Machine-learning estimates, not calculations

ML-estimated r2SCAN run on hexagonal lanthanum sesquioxide (space group #164), migration of the I_O–V_O pair, q = +3 finished: migration barrier = 2.03 eV